Output of a DFT surrogate for materials that may not exist (not simulated directly).

When Au4Ti3O12 (Aea2) is calculated with ML-DFT-r2SCAN, the average electron effective mass is 1.40 m_0.
When RbLa$_{3}$ScBO$_{8}$ (Cmcm) is calculated with ML-DFT-r2SCAN, the average electron effective mass is 1.06 m_0.
When RbSrCrO$_{4}$ (P2$_{1}$/m) is calculated with ML-r²SCAN+U, the average electron effective mass is 8.2 m_0.
We ran ML-r²SCAN+rVV10 on Ga$_{2}$AlCrTe$_{6}$ (C2/c) and found that its average electron effective mass is 1.17 m_0.
We ran ML-r²SCAN+U on Na$_{3}$VSi$_{4}$O$_{11}$·H$_{2}$O (P$\bar{1}$) and found that its average electron effective mass is 26.6 m_0.
When Ca$_{4}$Sb$_{2}$S (I4/mmm) is calculated with ML-r²SCAN+rVV10, the average electron effective mass is 0.37 m_0.
We ran ML-r²SCAN+rVV10 on RhPS$_{3}$ (P$\bar{1}$) and found that its average electron effective mass is 1.00 m_0.
When NaLiPaP$_{3}$ (P4$_{2}$nm) is calculated with ML-DFT-r2SCAN, the average electron effective mass is 3.3 m_0.
We ran ML-r²SCAN+rVV10 on H$_{10}$C$_{12}$S$_{2}$BrCl (Cc) and found that its average electron effective mass is 5.3 m_0.
We ran ML-HSE06 with spin-orbit coupling where it matters, over all directions on LaLuSc2O6 (R3c) and found that its average electron effective mass is 2.47 m_0.
When Na$_{2}$KGaI$_{4}$ (P2/m) is calculated with ML-r²SCAN+rVV10, the average electron effective mass is 0.54 m_0.
We ran ML-DFT-r2SCAN on Sc$_{3}$SbO$_{7}$ (Cmcm) and found that its average electron effective mass is 1.68 m_0.